ML-r2SCAN+rVV10 with HSE06 band edges predicts that interstitial Cu in orthorhombic BaNiS2 (Cmcm, #63) (under the most favorable growth conditions for the defect) (remark: further charges may be stable) has a formation energy with the Fermi level at midgap of 0.83 eV. ML-r2SCAN+rVV10 gives monoclinic H6C7N2Cl (Cc, #9) a shear modulus G of 5.3 GPa. ML-r2SCAN predicts that a neutral vacant Ti site in rhombohedral Ti4GaC2 (R-3m, #166) (at the Ti-rich extreme) has a formation energy E_f of 4.03 eV. ML-r2SCAN gives tetragonal ThTa2Fe4Si7C (I4mm, #107) a shear modulus G of 125 GPa. ML-r2SCAN+rVV10 gives the (1 1 0) surface plane of cubic Li2AgBiCl6 (Fm-3m, #225) an E_surf of 0.30 J m-2. ML-r2SCAN+rVV10 predicts that cubic Ba2(CN2)Cl2 (F-43m, #216) has a predicted bandgap of 4.43 eV. ML-PBEsol gives Ir2VAl (Fm-3m) a room-temperature resistivity of 54 micro-ohm cm. ML-r2SCAN predicts that rhombohedral Cr3N2 (R-3c, #167) has a formation energy of -0.48 eV per atom.